These calculated values have been blurred a little, so none is exact.

The approximate dielectric-dependent hybrid with spin–orbit coupling CBO (second layer − the first layer) for a β-(Al₀.₂₅Ga₀.₇₅)₂O₃/β-AlGaO₃ heterostructure, pseudomorphic on β-AlGaO₃(010) is 0.70 eV.
The table lists the approximate HSE06 with spin–orbit coupling CBO (second layer − the first layer) for an In₀.₃₁₂₅Al₀.₆₈₇₅As₀.₈₁₂₅Sb₀.₁₈₇₅/GaAsSb (50% Sb) heterostructure, pseudomorphic on InP(001) as -0.46 eV.
Method: approximate dielectric-dependent hybrid with spin–orbit coupling; property: CBO (second layer − the first layer); structure: a NaTaO₃/KTa₀.₇₅Nb₀.₂₅O₃ heterostructure, pseudomorphic on Ba₀.₅Sr₀.₅TiO₃(001) (remark: this method failed a lab check: barrier for electrons); value: -0.74 eV.
Estimated CBO (second layer − the first layer) for In0.25Al0.1875Ga0.5625P/Al0.6875Ga0.3125As on GaAs(001) (approximate HSE06 with spin–orbit coupling): about 0.2 eV.
